Surrogate-model predictions

tetragonal CuInSe2(101)/cubic Li2O(111) junction by ML-r2SCAN+rVV10 -> separation work 0.25 J/m²
tetragonal MoO2(100)/rhombohedral RbNdS2(0001) junction by ML-r2SCAN+rVV10 (remark: this method failed a lab check: work of separation) -> separation work 0.38 J/m²